{"compound": "Hf6AlP2", "space_group": "P-62m", "method": "ML-DFT (r2SCAN)", "states at the Fermi level [per eV per atom]": 0.230}